Predictions of a model fitted to DFT for materials that may not exist (not calculations)

Within ML-PBEsol, Li2K3F6 in Fmmm, no. 69 is found to have an intrinsic resistivity at 300 K of 73 μΩ·cm.

Tb2Lu2NiSb4Pd in Cm, no. 8 was studied in ML-r2SCAN, where its intrinsic resistivity at 300 K equals 53 μΩ·cm.

Within ML-r2SCAN, VPt4 in C2/m is found to have an intrinsic resistivity at 300 K of 34.9 μΩ·cm.

La2CoAgC in P4/mmm was studied in ML-PBEsol, where its intrinsic resistivity at 300 K equals 31.9 μΩ·cm.